Estimated by a model fitted to DFT

Task: estimate the ML-estimated r2SCAN+rVV10 result for P6/mmm ThNi2(10-10) on Pbam Ru5Si3(110).
Answer: ideal work of separation 4.94 J m-2

Q: What does ML-estimated r2SCAN+rVV10 give for C2/m CuAl(001) on Pm-3m CsAu(110) (remark: this method failed a lab check: work of separation)?
A: The ideal work of separation is 1.19 J m-2.

Q: What does ML-estimated r2SCAN+rVV10 give for a film of AlO2H(100) on BaZnOS(010)?
A: The ideal work of separation is 0.36 J m-2.

Q: What does ML-estimated r2SCAN+rVV10 give for a film of PtSn(10-10) on trigonal SiO2(10-11) (remark: this method failed a lab check: work of separation)?
A: The ideal work of separation is 1.58 J m-2.

Task: estimate the ML-estimated r2SCAN+rVV10 result for a film of AgScSe2(10-10) on CdAs2O6(10-11).
Answer: ideal work of separation 1.21 J m-2

Q: What does ML-estimated r2SCAN+rVV10 give for the TaN(110) (rock salt type)–Ca(001) interface (remark: this method has passed no lab check, and failed one on pairs that react)?
A: The ideal work of separation is 2.86 J m-2.

Task: estimate the ML-estimated r2SCAN+rVV10 result for P21/m HfTe3(001) on P63/m Ba4Ta2O9(10-10) (remark: this method failed a lab check: work of separation).
Answer: ideal work of separation 0.3 J m-2

Q: What does ML-estimated r2SCAN+rVV10 give for a film of NiSi(001) on GaAs(110) (remark: this method failed a lab check: work of separation)?
A: The ideal work of separation is 1.5 J m-2.

Task: estimate the ML-estimated r2SCAN+rVV10 result for P63/mmc Cr2AlC(0001) on Pbcn V2C(110).
Answer: ideal work of separation 5.11 J m-2

Q: What does ML-estimated r2SCAN+rVV10 give for Pm-3n V3Ge(100) on I4/mcm Pt3Ge(101)?
A: The ideal work of separation is 4.25 J m-2.

Q: What does ML-estimated r2SCAN+rVV10 give for the rutile-type IrO2(110)–Cd(0001) interface (remark: this method has passed no lab check, and failed one on pairs that react)?
A: The ideal work of separation is 1.8 J m-2.

Task: estimate the ML-estimated r2SCAN+rVV10 result for a film of Cu2ZnGeSe4(001) on Ca3Ti2O7(100).
Answer: ideal work of separation 0.93 J m-2

Task: estimate the ML-estimated r2SCAN+rVV10 result for a film of Hf3Al3C5(0001) on Pt(111).
Answer: ideal work of separation 5.07 J m-2

Task: estimate the ML-estimated r2SCAN+rVV10 result for a film of YH2(111) on Pd3S(111).
Answer: ideal work of separation 2.59 J m-2

Q: What does ML-estimated r2SCAN+rVV10 give for P63mc AlN(11-20) on Fm-3m HfO2(110)?
A: The ideal work of separation is 2 J m-2.

Task: estimate the ML-estimated r2SCAN+rVV10 result for the Sr-terminated orthorhombic perovskite-type SrSnO3(010)–Ca(111) interface (remark: this method failed a lab check: a work of adhesion's change between two substrates).
Answer: ideal work of separation 1.22 J m-2